Surrogate-model predictions

ML-predicted HSE06 hybrid DFT run on GaSb-I, lithium–zinc defect pair (Li_i–Zn_Ga) finished: pair binding energy (Zn_Ga⁻ + Li_i⁺ ⇌ (Zn_Ga-Li_i)⁰, energy released on pairing) = 0.32 eV
estimated HSE06 hybrid DFT run on diamond-cubic Ge, magnesium–indium defect pair (Mg_Ge–In_Ge) finished: pair binding energy (neutral pair from neutral constituents, energy released on pairing) = 0.11 eV
ML-HSE06 hybrid DFT run on sinoite (Si2N2O), lithium–beryllium defect pair (Li_i–Be_Si) finished: pair binding energy (Be_Si²⁻ + Li_i⁺ ⇌ (Be_Si-Li_i)⁻, energy released on pairing) = 2.42 eV
ML-HSE06 hybrid DFT run on wurtzite ZnO, sulfur–iodine defect pair (S_O–I_O) finished: pair binding energy (I_O⁺ + S_O⁰ ⇌ (I_O-S_O)⁺, energy released on pairing) = 0.09 eV
ML-estimated HSE06 hybrid DFT run on monoclinic HfO2 in P21/c, tellurium–silicon defect pair (Te_O–Si_Hf) finished: pair binding energy (Si_Hf⁰ + Te_O⁶⁺ ⇌ (Si_Hf-Te_O)⁶⁺, energy released on pairing) = 2.97 eV
ML-HSE06 hybrid DFT run on monoclinic ZrO2, boron–aluminum defect pair (B_Zr–Al_Zr) finished: pair binding energy (Al_Zr⁻ + B_Zr⁻ ⇌ (Al_Zr-B_Zr)²⁻, energy released on pairing) = 0.33 eV
ML-HSE06 hybrid DFT run on 2H-WSe2, oxygen–lanthanum defect pair (O_Se–La_W) finished: pair binding energy (neutral pair from neutral constituents, energy released on pairing) = 1.01 eV
ML-HSE06 hybrid DFT run on cubic BAs in F-43m, potassium–beryllium defect pair (K_B–Be_B) finished: pair binding energy (Be_B⁻ + K_B²⁻ ⇌ (Be_B-K_B)³⁻, energy released on pairing) = -0.75 eV
ML-estimated HSE06 hybrid DFT run on cubic GaAs, cobalt–indium defect pair (Co_i–In_Ga) finished: pair binding energy (In_Ga⁰ + Co_i⁺ ⇌ (In_Ga-Co_i)⁺, energy released on pairing) = 0 eV
ML-predicted HSE06 hybrid DFT run on zinc-blende ZnS, germanium–gallium defect pair (Ge_Zn–Ga_Zn) finished: pair binding energy (Ga_Zn⁻ + Ge_Zn⁰ ⇌ (Ga_Zn-Ge_Zn)⁻, energy released on pairing) = 0.26 eV
estimated HSE06 hybrid DFT run on molybdenite (MoS2) in P63/mmc, magnesium–chlorine defect pair (Mg_Mo–Cl_S) finished: pair binding energy (Fermi energy at mid-gap, energy released on pairing) = 1.69 eV
ML-predicted HSE06 hybrid DFT run on α-quartz SiO2, lutetium–hafnium defect pair (Lu_Si–Hf_Si) finished: pair binding energy (Hf_Si⁰ + Lu_Si⁻ ⇌ (Hf_Si-Lu_Si)⁻, energy released on pairing) = -0.15 eV
estimated HSE06 hybrid DFT run on wurtzite AlN in P63mc, As on N's site next to Ti on Al's site finished: pair binding energy (Fermi energy at the valence band edge, energy released on pairing) = -0.98 eV
ML-predicted HSE06 hybrid DFT run on ZnTe in F-43m, vacancy–indium defect pair (V_Te–In_Zn) finished: pair binding energy (In_Zn⁺ + V_Te²⁺ ⇌ (In_Zn-V_Te)³⁺, energy released on pairing) = -0.64 eV
surrogate HSE06 hybrid DFT run on InGaZnO4 in P2/m, vacancy–titanium defect pair (V_In–Ti_Ga), ordered alloy finished: pair binding energy (Ti_Ga⁺ + V_In²⁻ ⇌ (Ti_Ga-V_In)⁻, energy released on pairing) = 0.84 eV
ML-HSE06 hybrid DFT run on HfZrO4 in Pc, tantalum–copper defect pair (Ta_Zr–Cu_Zr), ordered alloy finished: pair binding energy (neutral pair from neutral constituents, energy released on pairing) = 4.17 eV
surrogate HSE06 hybrid DFT run on cubic diamond (C), chromium–antimony defect pair (Cr_i–Sb_C) finished: pair binding energy (Sb_C⁺ + Cr_i²⁺ ⇌ (Sb_C-Cr_i)³⁺, energy released on pairing) = -1.41 eV
estimated HSE06 hybrid DFT run on 3C-SiC in F-43m, cobalt–nitrogen defect pair (Co_i–N_C) finished: pair binding energy (N_C⁺ + Co_i⁺ + e⁻ ⇌ (N_C-Co_i)⁺, energy released on pairing) = -0.4 eV
ML-predicted HSE06 hybrid DFT run on MgO in Fm-3m, carbon–beryllium defect pair (C_i–Be_Mg) finished: pair binding energy (neutral pair from neutral constituents, energy released on pairing) = 2.02 eV
ML-predicted HSE06 hybrid DFT run on BN in F-43m, manganese–scandium defect pair (Mn_i–Sc_B) finished: pair binding energy (Sc_B⁰ + Mn_i³⁺ ⇌ (Sc_B-Mn_i)³⁺, energy released on pairing) = 0.6 eV
surrogate HSE06 hybrid DFT run on rutile TiO2, sulfur–carbon defect pair (S_O–C_O) finished: pair binding energy (Fermi level at the host's own trapped hole's level, energy released on pairing) = -4.64 eV
estimated HSE06 hybrid DFT run on ZrSiO4 in I41/amd, Li on Si's site next to Mo on Zr's site finished: pair binding energy (neutral pair from neutral constituents, energy released on pairing) = 4.52 eV
ML-HSE06 hybrid DFT run on hexagonal La2O3 in P-3m1, C on O's site next to interstitial K finished: pair binding energy (neutral pair from neutral constituents, energy released on pairing) = 2.52 eV
ML-estimated HSE06 hybrid DFT run on theta-Al2O3, lithium–fluorine defect pair (Li_Al–F_O) finished: pair binding energy (Fermi energy at mid-gap, energy released on pairing) = 1.95 eV